Estimates for ideal, clean interfaces

Within ML-estimated r²SCAN+rVV10, ScGe(111) [Cmcm]/Xe(100) [Fm-3m] (remark: this method failed a lab check: work of separation) is found to have a work of separation of 0.17 J/m².

Within ML-estimated r²SCAN+rVV10, Nb(111) [Im-3m]/Mo5Si3(101) [I4/mcm] is found to have a work of separation of 4.51 J/m².

Within ML-estimated r²SCAN+rVV10, Si2N2O(100) [Cmc21]/Cu2SiS3(010) [Cc] is found to have a work of separation of 1.93 J/m².

Within ML-estimated r²SCAN+rVV10, MgPd(110) [Pm-3m]/YF3(010) [Pnma] (remark: this method failed a lab check: work of separation) is found to have a work of separation of 0.73 J/m².